Estimates for ideal, clean interfaces

tetragonal NbRu(101) grown on monoclinic Ga2O3(100) by ML-predicted r2SCAN+rVV10 (remark: this method failed a lab check: work of separation) => work of separation W_sep 1.87 J m⁻²
face-centered cubic Pt(100) grown on cubic VFeSb(100) by ML-predicted r2SCAN+rVV10 (remark: this method failed a lab check: work of separation) => work of separation W_sep 4.23 J m⁻²